At the ML-r2SCAN level, amorphous Si58Y34Ti8 oxynitride with 17% N (remark: a learned potential made the glass) shows a formation energy per atom of -2.89 eV/atom.
At the ML-r²SCAN+D3 level, amorphous Mg<sub>13</sub>Ge<sub>18</sub>Sb<sub>8</sub>Te<sub>53</sub>Se<sub>8</sub> (remark: a learned potential made the glass) shows a formation energy per atom of -0.18 eV/atom.
According to ML-r2SCAN, amorphous 82SiO<sub>2</sub>·18MgO (remark: a learned potential made the glass) has a formation energy per atom of -2.90 eV/atom.
According to ML-r2SCAN, amorphous Sc<sub>0.51</sub>Si<sub>0.45</sub>Al<sub>0.04</sub>O<sub>1.32</sub>N<sub>0.27</sub> (remark: a learned potential made the glass) has a formation energy per atom of -2.95 eV/atom.
At the ML-r2SCAN level, amorphous Si<sub>0.4</sub>Al<sub>0.32</sub>Sc<sub>0.17</sub>Y<sub>0.11</sub>O<sub>1.113</sub>N<sub>0.391</sub> (remark: a learned potential made the glass) shows a formation energy per atom of -2.68 eV/atom.
At the ML-r2SCAN level, amorphous 81SiO<sub>2</sub>·19La<sub>2</sub>O<sub>3</sub> (remark: a learned potential made the glass) shows a formation energy per atom of -3.19 eV/atom.
At the ML-r2SCAN level, amorphous 80.2GeO<sub>2</sub>·10.8Y<sub>2</sub>O<sub>3</sub>·9Al<sub>2</sub>O<sub>3</sub> (remark: a learned potential made the glass) shows a formation energy per atom of -2.51 eV/atom.
According to ML-r2SCAN, amorphous Si<sub>0.61</sub>Sc<sub>0.39</sub>O<sub>1.523</sub>N<sub>0.188</sub> (remark: a learned potential made the glass) has a formation energy per atom of -2.96 eV/atom.